ML-r2SCAN meta-GGA gives the (110) surface of AlNb7 (space group P4/mmm) a WF of 4.5 eV.
ML-r²SCAN with HSE06 band edges predicts that the point defect N(Se) in orthorhombic SrCuScSe2S (space group Cmcm) (growth conditions giving the lowest defect formation energy) (remark: further charges may be stable) has a formation energy with the Fermi level at midgap of 2.4 eV.
ML-r2SCAN meta-GGA gives monoclinic K5S5Br (space group P2_1/m) a hole effective mass of 4 m0.
ML-r²SCAN+rVV10 with HSE06 band edges predicts that a film of orthorhombic PtGe (001) on orthorhombic RbO (011), fit 2 (remark: this method failed a lab check) has an electron barrier height of 2.7 eV.
ML-r²SCAN+rVV10 predicts that SiC (100) (F-43m) on tetragonal Mo2N (001) (remark: this method failed a lab check) has a W_sep of 4.5 J/m².
ML-r²SCAN with HSE06's shift predicts that melt-quenched amorphous Ge7Te71Se22 (at.%) (remark: a learned potential made the glass; this method failed a lab check) has a predicted Tauc optical gap of 0.6 eV.
ML-r2SCAN meta-GGA predicts that rhombohedral MoNbC2 (space group R-3m) has an electron-phonon resistivity at 300 K of 38 μΩ-cm.
ML-r²SCAN, from the Fermi surface gives trigonal Au2EuSn6 (space group P-3m1) a ⟨ħω_p⟩ of 4.2 eV.
ML-r2SCAN meta-GGA predicts that monoclinic Tb11Y5O24 (space group C2) has a high-frequency dielectric constant ε∞ of 3.8.
ML-r²SCAN+rVV10 with HSE06 band edges gives Ir(001) on Sr-ended SrSnO3(010) (orthorhombic perovskite structure) an electron barrier height of 0.7 eV.
ML-r²SCAN+rVV10 predicts that hexagonal SrAs (10-10) on rhombohedral MoS2 (0001) (remark: this method failed a lab check) has a W_sep of 0.7 J/m².
ML-r²SCAN+rVV10 with HSE06 band edges predicts that Y(0001) on Ti-ended PbTiO3(100) (tetragonal perovskite structure) has an electron barrier height of 0.2 eV.
ML-r2SCAN meta-GGA predicts that tetragonal SnGe2Si (space group I-42d) has a total (electronic + ionic) dielectric constant of 17.
ML-HSE06 with spin–orbit coupling predicts that the MgZnO (31.25% Mg)/AlGaN (12.5% Al) heterojunction, (0001) orientation, at the in-plane lattice constant of AlN (remark: this method failed a lab check) has a conduction-band offset (Al0.125Ga0.875N minus Mg0.3125Zn0.6875O) of 0.1 eV.
ML-r2SCAN meta-GGA gives crystalline Ta3NbC4 on amorphous HfO2 with 2 O/nm² between them (remark: a learned potential made the glass) a work of separation W_sep without relaxation of 3.7 J/m².
ML-r²SCAN with HSE06 band edges gives the point defect Li(Ca) in orthorhombic Ca2Lu2O5 (space group P2_12_12) (growth conditions giving the lowest defect formation energy) (remark: further charges may be stable) a formation energy with the Fermi level at midgap of 0.0 eV.
ML-r2SCAN meta-GGA predicts that rhombohedral MgSO4 (space group R3) has an average electron effective mass of 0.6 m0.
ML-r2SCAN meta-GGA gives monoclinic CuTa(PO4)2 (space group P2_1/m) an average electron effective mass of 3 m0.
ML-r²SCAN+D3 predicts that melt-quenched amorphous As43Sb15Te30Se12 (at.%) (remark: a learned potential made the glass) has an energy of formation (E_form) of 0.1 eV atom⁻¹.
ML-r2SCAN meta-GGA gives the (01-12) surface of Sm2Ni2Ge3B3C2 (space group R3m) a γ_surf of 1.4 J/m².
ML-DFT (PBEsol) gives antiperovskite Fe3PtN an electron-phonon resistivity at 300 K of 34 μΩ-cm.
ML-r2SCAN meta-GGA predicts that cubic ScGeW2 (space group Fm-3m) has a formation enthalpy of 0.1 eV atom⁻¹.
ML-r²SCAN+rVV10 predicts that melt-quenched amorphous Ge38Si19Te43 (at.%) (remark: a learned potential made the glass) has a density of 4.9 g/cm³.
ML-r²SCAN+rVV10 with HSE06 band edges predicts that a film of D03-ordered Fe3Al (110) on trigonal SiO2 (10-10) (remark: this method failed a lab check) has an electron barrier height of 3.4 eV.